Estimated by a model fitted to DFT

Task: estimate the ML-predicted HSE06 result for the B_Hf-Nb_Hf pair in monoclinic HfO2 (remark: shallow levels aren't counted).
Answer: transition level for -1/-2 relative to the VBM 4.65 eV

Q: What does ML-predicted HSE06 give for the Fe_Al-P_O pair in theta-Al2O3 [C2/m] (remark: shallow levels aren't counted)?
A: The E(+4/+3) − E_VBM is 0.45 eV.

Task: estimate the ML-predicted HSE06 result for an In_Zr substitution paired with a V_Zr vacancy in HfZrO4 [Pc] (an ordered alloy) (remark: shallow levels aren't counted).
Answer: E(-1/-2) − E_VBM 1.8 eV

Task: estimate the ML-estimated HSE06 result for As on Si's site next to interstitial vanadium (V, which isn't a vacancy) in 4H-SiC [P63mc] (remark: shallow levels aren't counted).
Answer: transition level ε(+2/+1) measured from the VBM 1.73 eV